Surrogate-model predictions

2H-MoS2 (P63/mmc), S_Mo substitutional defect in the first coordination shell of Te occupying one S site | ML-HSE06 | complex binding energy, S_Mo(-2) + Te_S(0) → S_Mo–Te_S(-2): 0.43 eV
hafnon, HfSiO4, K substituting for Si directly beside the Fe_Hf substitutional defect | ML-predicted HSE06 | binding energy (Fermi level at the conduction band's bottom): -1.38 eV
Al2O3 (C2/m), interstitial Mn diffusion, θ-phase, charge +1 | estimated HSE06 | migration barrier: 0.35 eV
ZnSe (F-43m), Ag on interstitial sites in the +2 charge state, zinc-blende | estimated r2SCAN | migration enthalpy: 0.46 eV